Estimates for ideal, clean interfaces

Calculations on hexagonal YCu5 (10-10) covered by hexagonal Ti2InN (0001) with ML-r²SCAN+rVV10 yield a work per unit area to separate the interface into two free surfaces of 3.6 J/m2.
Calculations on B20 PdGa (110) covered by tetragonal TiAl (110) with ML-r²SCAN+rVV10 yield a work per unit area to separate the interface into two free surfaces of 3 J/m2.
Calculations on MAX-phase Zr2InN (0001) covered by orthorhombic Ta3S2 (010) with ML-r²SCAN+rVV10 yield a work per unit area to separate the interface into two free surfaces of 2.3 J/m2.
With ML-r²SCAN+rVV10, we obtain for cubic Cs2PbCl6 (111) covered by B2 HoRh (111) (remark: this method failed a lab check: work of separation) a work per unit area to separate the interface into two free surfaces of 2 J/m2.
Calculations on rhombohedral PdCoO2 (01-12) covered by hexagonal Ta2GaC (0001) with ML-r²SCAN+rVV10 yield a work per unit area to separate the interface into two free surfaces of 4.1 J/m2.
With ML-r²SCAN+rVV10, we obtain for hexagonal Hf (0001) covered by WC-type MoP (0001) a work per unit area to separate the interface into two free surfaces of 5.7 J/m2.
With ML-r²SCAN+rVV10, we obtain for tetragonal V3B2 (110) covered by cubic MgAg (111) a work per unit area to separate the interface into two free surfaces of 2.9 J/m2.
Calculations on orthorhombic ZrSi (111) covered by fcc Cu (111) with ML-r²SCAN+rVV10 yield a work per unit area to separate the interface into two free surfaces of 2.9 J/m2.